Estimated by a model fitted to DFT

ML-estimated r2SCAN+rVV10 run on Pbam Ru5Si3(010) on a Pm-3m SrTiO3(100) substrate (remark: this method failed a lab check: work of separation) finished: ideal work of separation = 1.78 J m⁻²
ML-estimated r2SCAN+rVV10 run on Pm-3m NiAl(110) on a C2/m As2Te3(001) substrate (remark: this method failed a lab check: work of separation) finished: ideal work of separation = 1.29 J m⁻²